Estimates for ideal, clean interfaces

[ML-r2SCAN+rVV10] Ba3P2O8(0001) [R-3m] on RhF3(01-12) [R-3c]: work of separation = 0.61 J/m^2
[ML-r2SCAN+rVV10] Im-3m Cr(100) on R-3m LiPb(11-20): work of separation = 1.85 J/m^2
[ML-r2SCAN+rVV10] ZrGe(001) [Pnma] on PbBr2(001) [Pnma] (remark: this method failed a lab check: work of separation): work of separation = 0.73 J/m^2
[ML-r2SCAN+rVV10] Fm-3m Co(111) on Fm-3m CaF2(111) (remark: this method failed a lab check: work of separation): work of separation = 0.51 J/m^2
[ML-r2SCAN+rVV10] C(0001) [P6_3/mmc] on CaCN2(11-20) [R-3m] (remark: this method failed a lab check: work of separation): work of separation = 0.33 J/m^2
[ML-r2SCAN+rVV10] BiO2(100) [C2/c] on MgMoN2(0001) [P6_3/mmc]: work of separation = 3.63 J/m^2
[ML-r2SCAN+rVV10] P-62m TaN(10-11) on Im-3m Ta(100): work of separation = 3.9 J/m^2
[ML-r2SCAN+rVV10] Nb3Au(110) [Pm-3n] on ZrW2(110) [Fd-3m]: work of separation = 6.05 J/m^2
[ML-r2SCAN+rVV10] Cr3Si(100) [Pm-3n] on TiO2(100) [P4_2/mnm] (remark: this method failed a lab check: work of separation): work of separation = 2.02 J/m^2
[ML-r2SCAN+rVV10] ZrW2(110) [Fd-3m] on Ca2Nb2O7(110) [Fd-3m] (remark: this method failed a lab check: work of separation): work of separation = 1.99 J/m^2
[ML-r2SCAN+rVV10] V2C(010) [Pbcn] on Mo5Si3(110) [I4/mcm]: work of separation = 4.99 J/m^2
[ML-r2SCAN+rVV10] VTc(110) [Pm-3m] on TlBiS2(10-14) [R-3m] (remark: this method failed a lab check: work of separation): work of separation = 2.95 J/m^2
[ML-r2SCAN+rVV10] MgCu2(100) [Fd-3m] on AgYTe2(001) [P-42_1m] (remark: this method failed a lab check: work of separation): work of separation = 1.07 J/m^2
[ML-r2SCAN+rVV10] CoGe2(110) [Cmce] on Ni(110) [Fm-3m]: work of separation = 4 J/m^2
[ML-r2SCAN+rVV10] Ir3Si4(100) [Pnma] on Co2Si(101) [Pnma]: work of separation = 4.09 J/m^2
[ML-r2SCAN+rVV10] Fm-3m Cu(110) on P21/c Ba2TiO4(10-1) (remark: this method failed a lab check: work of separation): work of separation = 1.18 J/m^2
[ML-r2SCAN+rVV10] P-4m2 InGaSb2(001) [zincblende (100)] on Amm2 BaTiO3(100): work of separation = 0.73 J/m^2
[ML-r2SCAN+rVV10] Fm-3m Au(111) on P-3m1 La2O3(01-11) (remark: this method failed a lab check: work of separation): work of separation = 0.92 J/m^2
[ML-r2SCAN+rVV10] BaAgSb(0001) [P6_3/mmc] on Ge(111) [Fd-3m]: work of separation = 0.91 J/m^2
[ML-r2SCAN+rVV10] GeTe(110) [Fm-3m] on RuSb2(010) [Pnnm]: work of separation = 0.93 J/m^2
[ML-r2SCAN+rVV10] Au(111) deposited on W-terminated W2B(001) (remark: this method has passed no lab check, and failed one on pairs that react): work of separation = 3.94 J/m^2
[ML-r2SCAN+rVV10] Pnnm CaCl2(010) on I-42m Cu2CdGeSe4(001): work of separation = 0.27 J/m^2
[ML-r2SCAN+rVV10] P63/mmc Tc(0001) on P-62m Pd2Si(11-21): work of separation = 4.09 J/m^2
[ML-r2SCAN+rVV10] BaO2(001) [I4/mmm] on Ge2ON2(110) [Cmc2_1]: work of separation = 1.24 J/m^2